compound; space group; functional; remark; predicted band gap [eV]
Hg4Rb4PN3O16; P2; ML-hybrid DFT (HSE06); -; 3.47
SmGeO; R-3m; ML-GW (G₀W₀@r²SCAN); 4f levels left out; 1.29
WScYO6; P-31c; ML-hybrid DFT (HSE06); -; 4.78
Mo6GaY2Li3O24; C2/c; ML-hybrid DFT (HSE06); -; 4.82
In4Al4Be3Ge3P14; Pc; ML-DD-r²SCANH with spin-orbit coupling; -; 2.02
Hf2N2S; Immm; ML-hybrid DFT (HSE06); -; 3.16
LiGeSbF6; P3; ML-hybrid DFT (HSE06); -; 5.60
TcHF3; P212121; ML-hybrid DFT (HSE06); -; 3.55
Sn2Ga2Ba3; C2/m; ML-hybrid DFT (HSE06); -; 0.00
BeRb2S2; Ibam; ML-hybrid DFT (HSE06); -; 4.16
Hf6MgB8C3; Pca21; ML-hybrid DFT (HSE06); -; 0.00
(SiH3NH3)2HgCl4; Cmce; an ML model of an optimally tuned hybrid with spin-orbit coupling; -; 5.27
Cr2TaSi6; C2/m; ML-hybrid DFT (HSE06); -; 0.00
Ta2Mo3PbS10; C2/m; ML-hybrid DFT (HSE06); -; 1.09
CdAg2PbS4; P3121; ML-hybrid DFT (HSE06); -; 0.64
Ga4NiIr12Pd; C2/m; ML-hybrid DFT (HSE06); -; 0.00
RbKAgBi; Amm2; ML-DD-r²SCANH; -; 1.55
C3H2F3N; P212121; ML-hybrid DFT (HSE06); -; 6.86
Zn2Tm2SbAsO2; P2/m; ML-HSEsol; 4f levels left out; 1.05
Ga4Ge3SiO8N4; P2; an ML model of an optimally tuned hybrid with spin-orbit coupling; -; 5.01
Li2SrSiTe4; I-42m; ML-hybrid DFT (HSE06); -; 1.28
ZnAgF6; P-1; ML-GW (G₀W₀@HSE06); -; 2.96
YGe2NbO8; I-4m2; ML-hybrid DFT (HSE06); -; 4.71
YSeO4F; C2/m; ML-DD-r²SCANH; -; 9.05
Ca7ZnTi16O40; P1; ML-hybrid DFT (HSE06); -; 4.67
Be2KBr5; C2; ML-hybrid DFT (HSE06); -; 6.06
TiTlLi3S4; P-43m; ML-hybrid DFT (HSE06); -; 3.54
Zr6CBr12; R-3; ML-hybrid DFT (HSE06); -; 0.72
IrCoCaB2; I-4m2; ML-hybrid DFT (HSE06); -; 0.00
ScAlSiO5; Cc; ML-hybrid DFT (HSE06); -; 6.35
Al2Mg4Si2Te7S3; C2; ML-HSE06 with spin-orbit coupling; -; 2.34
La3FN; Pnma; ML-hybrid DFT (HSE06); -; 0.00